Y$_3$HfZrBe$_5$Pt$_7$ [P-62m] | ML-r²SCAN | solar energy absorption of an opaque layer: 42 %
Tb$_2$MgNi$_2$Au [I4/mmm] | ML-r²SCAN | elastic stiffness constant C$_{12}$: 70 GPa
YLiTe2 [P-3m1] | ML-r2SCAN+rVV10 | c-axis hole effective mass: 0.4 m_0
Sc2(SeO3)2(SeO4) [P21/c], N on O's site | ML-r2SCAN with HSE06 band edges (remark: further charges may be stable) | (0/-1) acceptor level below the conduction band: 3.5 eV
Ba$_2$Sc$_3$Ge$_3$Pd$_{16}$ [R-3m] | ML-r²SCAN | N(E$_F$) including spin-orbit coupling: 0.44 per eV per atom
Mg$_7$Cu$_9$H$_7$O$_{24}$ [P3], at 300 K | ML-r2SCAN+U | lattice thermal conductivity: 4 W/(m K)
Sr$_3$YFeN$_4$ [P2$_1$/m], iron antisite on the yttrium site (Fe$_\text{Y}$) | ML-DD-RSH-CAM (remark: further charges may be stable) | (0/-1) acceptor level below the conduction band: 0.6 eV
Si$_{12}$H$_{11}$N$_3$O$_5$ [P2$_1$] | ML-r2SCAN with spin–orbit coupling | spin splitting of the conduction band: 0 meV
Fe$_3$Co$_4$Ni [Im-3m] | ML-r²SCAN | ħω_p (intraband, unscreened): 6.8 eV
orthorhombic CaB$_2$O$_4$ (001)/cubic InSb (110) interface | ML-r2SCAN+rVV10 | closest atomic contact across the interface: 2.3 Å
cubic C1 Nd1 Rh3 [Pm-3m, #221] | ML-r²SCAN | Poisson ratio (ν): 0.34
LaSnRh$_5$Au$_5$ [Cmmm], neutral vacant gold site (Va$_\text{Au}$), Au-rich | ML-r²SCAN | unrelaxed E$_{form}$: 1.1 eV
La$_3$Y$_3$Be$_4$TeSe$_{12}$ [Pa-3] | ML-r²SCAN | r²SCAN energy gap without spin-orbit interaction: 2.0 eV
Ba16Pu3NiIr2Rh18 [P-3m1] | ML-r²SCAN | C$_{abs}$/V of a small sphere in water (400–700 nm): 16 μm²/μm³
Sc5Ir [C2/m] | ML-r²SCAN | normalized volume derivative of the magnetic moment, (V/M)(dM/dV): 0.5
manganese monogermanide [C2/m] | ML-r²SCAN | absorptive part ε$_2$ of the complex permittivity for 633 nm light: 22
In2HfI4Br2 [C2/m] | ML-r²SCAN | r²SCAN energy gap without spin-orbit interaction: 2.2 eV
Mg2Zr36Co15Cu7 [I4/mcm] | ML-r²SCAN | imaginary part of the interband dielectric function at 3 eV: 17
Fm-3m ZrO2(111) on F-43m ZnSe(110) | ML-r2SCAN+rVV10 with HSE06 band edges | conduction band offset E$_c$(film) − E$_c$(substrate): 0.4 eV
Sc$_3$Au$_4$Ga$_7$ [C2/m] | ML-r²SCAN | C$_{abs}$/V of a small sphere in water (700–1350 nm): 3.9 μm²/μm³
KTbSnWS$_8$ [Cc], at 300 K | ML-r2SCAN+rVV10 | C$_V$/V: 1.5 MJ/(m³ K)
V$_3$Au$_4$ [P2/m] | ML-r²SCAN | largest local moment: 1.9 Bohr magnetons
Ba$_2$P$_3$I [C2/c] | ML-r²SCAN | stabilisation energy of the hole polaron: 39 meV
amorphous Ca$_{35.7}$In$_7$Ge$_{3.7}$O$_{53.6}$ | ML-r2SCAN with HSE06's shift (remark: a learned potential made the glass; this method failed a lab check) | refractive index at a wavelength of 633 nm: 1.89